Machine-learning estimates, not calculations

We ran surrogate r2SCAN+rVV10 on a Pm3̄m YZn(111)/R3̄m GeSb₂Te₄(0001) junction (remark: this method failed a lab check: work of separation) and found that its work of separation W_sep is 2.59 J/m².

When a P6₃/mmc Mg(101̄0)/Pm3̄m CuAu₃(110) junction is calculated with surrogate r2SCAN+rVV10, the work of separation W_sep is 2.78 J/m².

When a Pmn2₁ Cu₂ZnSiS₄(010)/R3̄m KTbS₂(0001) junction is calculated with surrogate r2SCAN+rVV10, the work of separation W_sep is 0.22 J/m².

When a Fm3̄m NbN(100)/I4/mmm Dy₂O₂Te(103) junction is calculated with surrogate r2SCAN+rVV10 (remark: this method failed a lab check: work of separation), the work of separation W_sep is 1.37 J/m².